Output of a DFT surrogate for real and hypothetical materials:

| Compound | Space group | System | Functional | Result |
|---|---|---|---|---|
| LaCo3Ga2 | P6/mmm, #191 | - | ML-DFT (LDA) | formation energy -0.35 eV/atom |
| YNiRhGe2 | I-4m2, #119 | neutral Ge vacancy defect (Vac_Ge), Ge-rich | ML-DFT (r2SCAN) | formation energy 2.37 eV |